Task: estimate the ML-r²SCAN with hybrid band edges result for BLaO$_3$ in contact with ML MoS$_2$ (remark: a learned potential made the glass; this method failed a lab check).
Answer: electron barrier 3.71 eV

Task: estimate the ML-r²SCAN with hybrid band edges result for Si$_{0.9}$Tb$_{0.1}$O$_{1.95}$ in contact with 4H-SiC (remark: a learned potential made the glass; this method failed a lab check; 4f levels left out).
Answer: electron barrier 2.68 eV